Estimated by a model fitted to DFT

Within surrogate HSE06 hybrid DFT, a defect pair of the Ni interstitial and the O self-interstitial in α-Al2O3 (remark: shallow levels aren't counted) is found to have a transition level above valence band (+1/0) of 3.4 eV.

A defect pair of Mo replacing Hf and an O-site vacancy in ferroelectric orthorhombic HfO2 was studied in ML-predicted HSE06 hybrid DFT (remark: shallow levels aren't counted), where its transition level above valence band (0/-1) equals 4.38 eV.

A defect pair of Mn replacing Al and Mn replacing Al in wurtzite AlN was studied in estimated HSE06 hybrid DFT (remark: shallow levels aren't counted), where its transition level above valence band (0/-1) equals 2.37 eV.

Within ML-HSE06 hybrid DFT, W on Hf's site next to interstitial Be in HfZrO4 (Pc) (an ordered alloy) (remark: shallow levels aren't counted) is found to have a transition level above valence band (+3/+2) of 3.05 eV.

Within surrogate HSE06 hybrid DFT, a defect pair of Cd replacing In and Fe replacing In in InGaZnO4 (P2/m) (alloy in an ordered configuration) (remark: shallow levels aren't counted) is found to have a transition level above valence band (+1/0) of 0.34 eV.

Within ML-estimated HSE06 hybrid DFT, a defect pair of C replacing Be and Sb replacing Be in bromellite (BeO) (remark: shallow levels aren't counted) is found to have a transition level above valence band (-3/-5) of 9.07 eV.

Within ML-estimated HSE06 hybrid DFT, a defect pair of a substitutional Sb impurity and the Li interstitial in diamond-cubic Ge (remark: shallow levels aren't counted) is found to have a transition level above valence band (+2/0) of 0.64 eV.

A defect pair of the Cl interstitial and the Fe interstitial in wurtzite GaN was studied in estimated HSE06 hybrid DFT (remark: shallow levels aren't counted), where its transition level above valence band (+2/+1) equals 1.62 eV.

Within ML-estimated HSE06 hybrid DFT, Ba on Si's site next to interstitial C in diamond cubic Si (Fd-3m) (remark: shallow levels aren't counted) is found to have a transition level above valence band (0/-1) of 1.03 eV.

A defect pair of Ag replacing Ga and the H interstitial in beta-Ga2O3 was studied in ML-predicted HSE06 hybrid DFT (remark: shallow levels aren't counted), where its transition level above valence band (0/-1) equals 1.56 eV.

Within ML-estimated HSE06 hybrid DFT, a defect pair of Se replacing S and the N interstitial in zinc-blende ZnS (remark: shallow levels aren't counted) is found to have a transition level above valence band (+2/+1) of 0.11 eV.

A defect pair of an As-on-Ga antisite defect and Nb replacing Ga in zinc-blende GaAs (F-43m) was studied in ML-predicted HSE06 hybrid DFT (remark: shallow levels aren't counted), where its transition level above valence band (+2/+1) equals 0.56 eV.

A defect pair of B replacing Si and Sn replacing Si in beta-Si3N4 (P6_3/m) was studied in surrogate HSE06 hybrid DFT (remark: shallow levels aren't counted), where its transition level above valence band (-1/-3) equals 4.69 eV.

Within ML-estimated HSE06 hybrid DFT, C on O's site next to a vacancy of Si in alpha-quartz SiO2 (P3221) (remark: shallow levels aren't counted) is found to have a transition level above valence band (-2/-3) of 6.82 eV.

Within estimated HSE06 hybrid DFT, a defect pair of Be replacing B and the Co interstitial in c-BN (remark: shallow levels aren't counted) is found to have a transition level above valence band (0/-1) of 5.53 eV.

As on Te's site next to I on Te's site in zinc-blende CdTe (F-43m) was studied in ML-HSE06 hybrid DFT (remark: shallow levels aren't counted), where its transition level above valence band (+2/0) equals 0 eV.

Within estimated HSE06 hybrid DFT, a defect pair of Ti replacing Sn and the O self-interstitial in cassiterite (SnO2) (remark: shallow levels aren't counted) is found to have a transition level above valence band (0/-2) of 2.75 eV.

Within estimated HSE06 hybrid DFT, a defect pair of Ag replacing Zr and the Cl interstitial in zircon (ZrSiO4) (remark: shallow levels aren't counted) is found to have a transition level above valence band (-1/-2) of 2.05 eV.

A defect pair of In replacing Zr and the Cl interstitial in monoclinic ZrO2 (P2_1/c) was studied in ML-estimated HSE06 hybrid DFT (remark: shallow levels aren't counted), where its transition level above valence band (-1/-2) equals 3.82 eV.

A defect pair of Ba replacing Ti and the F interstitial in rutile TiO2 was studied in ML-HSE06 hybrid DFT (remark: shallow levels aren't counted), where its transition level above valence band (0/-1) equals 0.64 eV.

Interstitial Ni next to interstitial O in 4H-SiC (P63mc) was studied in ML-HSE06 hybrid DFT (remark: shallow levels aren't counted), where its transition level above valence band (0/-2) equals 2.72 eV.

A defect pair of C replacing O and Se replacing O in MgO (Fm-3m) was studied in ML-estimated HSE06 hybrid DFT (remark: shallow levels aren't counted), where its transition level above valence band (0/-1) equals 4 eV.

A defect pair of C replacing P and Sc replacing In in zinc-blende InP was studied in ML-estimated HSE06 hybrid DFT (remark: shallow levels aren't counted), where its transition level above valence band (0/-1) equals 0.03 eV.

Within surrogate HSE06 hybrid DFT, C on O's site next to F on O's site in wurtzite ZnO (P63mc) (remark: shallow levels aren't counted) is found to have a transition level above valence band (+1/0) of 1.53 eV.